Estimated by a model fitted to DFT

ML-r²SCAN+rVV10 gives TaRu(110) (P4/mmm) deposited on BaMg2Sb2(0001) (P-3m1) (remark: this method failed a lab check: work of separation) a work of separation of 2.05 J/m².
ML-r²SCAN+rVV10 gives Mg3Sb2(10-11) (P-3m1) deposited on BP(110) (F-43m) a work of separation of 0.68 J/m².
ML-r²SCAN+rVV10 predicts that TiSb2(110) (I4/mcm) deposited on SrPd2(111) (Fd-3m) has a work of separation of 2.37 J/m².
ML-r²SCAN+rVV10 predicts that CuSe2(010) (Pnnm) deposited on FeSi(110) (P213) (remark: this method failed a lab check: work of separation) has a work of separation of 1.81 J/m².
ML-r²SCAN+rVV10 predicts that Na2PtO2(001) (Immm) deposited on ZrO2(100) (P42/nmc) has a work of separation of 1.02 J/m².
ML-r²SCAN+rVV10 gives a W(110) coating on PtCoO2(01−12) (delafossite structure) (remark: this method has passed no lab check, and failed one on pairs that react) a work of separation of 3.97 J/m².
ML-r²SCAN+rVV10 predicts that CaF2(111) (Fm-3m) deposited on Ca4Sb2O(001) (I4/mmm) has a work of separation of 0.48 J/m².
ML-r²SCAN+rVV10 gives BeSe(110) (F-43m) deposited on ScTaO4(110) (P2/c) a work of separation of 1.36 J/m².
ML-r²SCAN+rVV10 predicts that TiSi2(001) (Cmcm) deposited on InBi(001) (P4/nmm) has a work of separation of 0.78 J/m².
ML-r²SCAN+rVV10 gives a Be(0001) coating on Mo2N(101) (anti-anatase structure) (remark: this method has passed no lab check, and failed one on pairs that react) a work of separation of 3.44 J/m².
ML-r²SCAN+rVV10 gives Y2BiO2(001) (I4/mmm) deposited on Zr5Te4(110) (I4/m) a work of separation of 1.42 J/m².
ML-r²SCAN+rVV10 gives I4/mcm Ta2Ni(110) on P63/mmc Ho(10-10) a work of separation of 3.88 J/m².